formula, space group, functional, elastic constant (C33) [GPa]
Ge₃TeSe₂, "C2/m, monoclinic", ML-r²SCAN+rVV10, 66
LaPdScTe₃, "P2₁/m, monoclinic", ML-r2SCAN meta-GGA, 85
DyTm₃Lu₁₂S₂₄, "P2₁/m, monoclinic", ML-r2SCAN meta-GGA, 118
WPt₂Ge₃, "Pmc2₁, orthorhombic", ML-r2SCAN meta-GGA, 298
BaGdB3C3, Cmce, ML-r2SCAN meta-GGA, 151
Mg₆TaNb₂Ga₃O₁₈, "C2/c, monoclinic", ML-r²SCAN+U and HSE06, 295
La₃Zn₂Pt, "P4/mmm, tetragonal", ML-r2SCAN meta-GGA, 84
Nb2Ru2Zn, Cmcm, ML-r2SCAN meta-GGA, 314
ZrGe₃O₈, "P2₁, monoclinic", ML-r2SCAN meta-GGA, 252
Mn₂AgAl₃, "P4/mmm, tetragonal", ML-r2SCAN meta-GGA, 127
Ni₅S₄, "I4/m, tetragonal", ML-r2SCAN meta-GGA, 199
CePbSe₂, "P4/nmm, tetragonal", ML-r²SCAN+rVV10, 96
K₁₆Ni₇As₃₂Pt, "Pmmn, orthorhombic", ML-r²SCAN+rVV10, 51
Ca₃Pd₂Sn₇, "Cmmm, orthorhombic", ML-r2SCAN meta-GGA, 91
VZr₂O₅, "Cmmm, orthorhombic", ML-r2SCAN meta-GGA, 292
Co₂VIn, "P4/mmm, tetragonal", ML-r2SCAN meta-GGA, 234
Si₃Ga, "Immm, orthorhombic", ML-r2SCAN meta-GGA, 145
Mn₆O₁₃, "I-42d, tetragonal", ML-r²SCAN+U, 166
LaRh6SiGa3, P-6m2, ML-r2SCAN meta-GGA, 257
LaEr₃S₆, "P2₁/m, monoclinic", ML-r2SCAN meta-GGA, 126
Cr₂GaFe₂Pd₃RhO₁₂, "P-1, triclinic", ML-r2SCAN meta-GGA, 288
Ca3Ni4Si2, C2/m, ML-r2SCAN meta-GGA, 132
Sc3Ru2Bi, P4/mmm, ML-r2SCAN meta-GGA, 143
Ti₄CuRh₃, "I4/mmm, tetragonal", ML-r2SCAN meta-GGA, 236